Estimates for ideal, clean interfaces

compound; method; remark; work of separation [J/m²]
fluorite-type PtIn₂(111) on a L12 VRh₃(111) substrate; ML-predicted r²SCAN+rVV10; -; 2.86
orthorhombic Ba₂ZnAs₂(110) on a tetragonal AgLaOS(102) substrate; ML-predicted r²SCAN+rVV10; -; 0.73
rhombohedral Pt₃Te₄(0001) on a face-centered cubic Pt(111) substrate; ML-predicted r²SCAN+rVV10; -; 1.98
rhombohedral MoB₂(011̄2) on an orthorhombic CaAg(010) substrate; ML-predicted r²SCAN+rVV10; -; 2.19
hexagonal Nb₂GaC(0001) on a cubic ScPt₃(110) substrate; ML-predicted r²SCAN+rVV10; -; 5.51
B1 HoS(100) on an orthorhombic PtGeSe(010) substrate; ML-predicted r²SCAN+rVV10; this method failed a lab check: work of separation; 1.42
hexagonal Co(0001) on a cubic LaSn₃(111) substrate; ML-predicted r²SCAN+rVV10; -; 2.81
P-6m2 LiPd(10-10) on I4/mcm Ta2Si(101); ML-predicted r²SCAN+rVV10; -; 3.77